crystal & symmetry & theory & spin polarisation of current [%] \\
\hline
hexagonal Hf$_6$CoGa$_2$ & P$\bar{6}$2m, #189 & ML-r2SCAN meta-GGA & 11 \\